According to ML-HSE06, MnFeScS6 (space group P42nm) has a predicted energy gap of 0.35 eV.